Machine-learning estimates, not calculations

When the Ta3B2 (100)/AuSn (10-10) interface is calculated with surrogate r2SCAN+rVV10, the ideal work of separation is 2.7 J/m².